Output of a DFT surrogate:

Cd2BeSe2Br2 (P-4m2) was studied in ML-HSE06 hybrid DFT, where its E_form equals -0.86 eV per atom.